| formula | symmetry | system | method | remark | result |
|---|---|---|---|---|---|
| Re(0001) on NaF(110) (rock salt structure) | - | - | ML-r²SCAN+rVV10 with HSE06 band edges | - | E_c − E_F at the interface 3.28 eV |
| (P2O5)0.449(CaO)0.425(In2O3)0.126 glass | - | - | ML-r²SCAN+rVV10 | a learned potential made the glass | dens. 3.36 g/cm³ |
| Y3Al5O12 (110) on top of hexagonal BN (0001) | - | - | ML-r²SCAN+rVV10 | this method failed a lab check | ideal work of separation 0.51 J m⁻² |
| AgLaTe2(21-31) | P6_3/m, #176 | from the bulk band edges | ML-DFT (r2SCAN) | - | ionization potential 5.08 eV |
| Sb | R-3m, #166 | Co in dilute solid solution | ML-r²SCAN+rVV10 | - | solution energy relative to the elemental solute 1.56 eV |
| Cu | Fm-3m | dilute Al solute | ML-DFT (r2SCAN) | - | solution energy relative to the elemental solute -0.76 eV |
| GaAs0.375P0.25Sb0.375/CdSe heterostructure on GaAs(001) | - | - | ML-HSE06 + SOC | this method failed a lab check | E_v(first layer) - E_v(second layer) 1.00 eV |
| SnY2MgN4(20-3) | C2, #5 | - | ML-DFT (r2SCAN) | - | surface energy per unit area 1.26 J m⁻² |
| amorphous Sm0.8Ge0.2O1.6 on GaN | - | - | ML-r²SCAN with hybrid band edges | a learned potential made the glass; this method failed a lab check; 4f levels left out | electron barrier height 1.41 eV |
| monolayer PdS2/MoSi2 (110) | - | - | ML-r²SCAN+rVV10 with HSE06 band edges | this method failed a lab check | E_c − E_F at the interface 0.67 eV |
| monolayer MoSi2N4/Re (0001) | - | - | ML-r²SCAN+rVV10 with HSE06 band edges | this method failed a lab check | E_c − E_F at the interface 0.29 eV |
| U3Te6Mo2Se4Br10 | P-1, #2 | 300 K | ML-r²SCAN+rVV10 | - | κ_L (isotopically pure) 0.78 W/(m K) |
| HfZrPt | Pnma | - | ML-DFT (r2SCAN) | - | estimated VBM–CBM gap 0.00 eV |
| NaTeO4 | P2_1/c, #14 | - | ML-DFT (r2SCAN) | without LO-TO splitting | ω_max(Γ) 852 cm⁻¹ |
| (Al2O3)0.653(ZrO2)0.215(TiO2)0.132 glass | - | - | ML-DFT (r2SCAN) | a learned potential made the glass | static dielectric constant 11.5 |
| In0.25Al0.5625Ga0.1875As/Al0.625Ga0.375As0.4375P0.5625 heterostructure on GaAs(110) | - | - | ML-HSE06 + SOC | this method failed a lab check | E_c(second layer) - E_c(first layer) -0.05 eV |
| trigonal GeO2 (10-10) on top of In4Sn3O12 (001) | - | - | ML-r²SCAN+rVV10 | this method failed a lab check | ideal work of separation 2.27 J m⁻² |
| monolayer PtTe2/RuAl (110) | - | - | ML-r²SCAN+rVV10 with HSE06 band edges | this method failed a lab check | E_c − E_F at the interface 0.96 eV |
| S-doped Pt at 550 K | - | - | ML-DFT (r2SCAN) | - | grain boundary segregation free energy -1.23 eV |
| Pd3Co4(10-17) | R-3m, #166 | - | ML-r²SCAN+rVV10 | - | work function 4.92 eV |
| GaMg2CuS4 | I-42m, #121 | point defect N_S | ML-hybrid DFT (HSE06) | further charges may be stable | (0/1-) thermodynamic transition level above the valence band edge 1.03 eV |
| In2Se3 (10-10) on top of La2Zr2O7 (110) | - | - | ML-r²SCAN+rVV10 | this method failed a lab check | ideal work of separation 0.62 J m⁻² |
| monolayer phosphorene on Ti2CCl2 | - | - | ML-r²SCAN+rVV10 | - | unrelaxed W_sep 0.26 J m⁻² |
| GdIrO3 | R-3 | - | ML-DFT (r2SCAN) | - | electron effective mass m* 2.58 m_e |
| amorphous Y54La42Ta4 oxide | - | - | an ML model of a learned potential | - | dens. 5.44 g/cm³ |
| W5Li7O16(10-1) | P-1, #2 | from the bulk band edges | ML-DFT (r2SCAN) | - | ionization potential 4.22 eV |
| Si0.81B0.19O0.471N0.956 glass | - | - | ML-r²SCAN with HSE06's shift | a learned potential made the glass; this method failed a lab check | estimated Tauc optical gap 4.74 eV |
| largely disordered Al3Ru/a-HfO2 | - | - | ML-DFT (r2SCAN) | a learned potential made the glass | rigid work of separation 2.49 J m⁻² |
| GaSe | P6_3/mmc, #194 | point defect N_Se | ML-r²SCAN+rVV10 with HSE06 band edges | further charges may be stable | (0/1-) thermodynamic transition level above the valence band edge 0.25 eV |
| O-terminated PtCoO2 (0001) with a Nb (110) overlayer | - | - | ML-r²SCAN+rVV10 | this method failed a lab check | ideal work of separation 5.11 J m⁻² |
| Ta3AlO9(100) | C2/c, #15 | - | ML-DFT (r2SCAN) | - | ionization potential 7.93 eV |
| TiBe5N4 | Pmmn, #59 | point defect Ce_Ti | ML-r²SCAN with HSE06 band edges | further charges may be stable | (0/1-) thermodynamic transition level above the valence band edge 1.69 eV |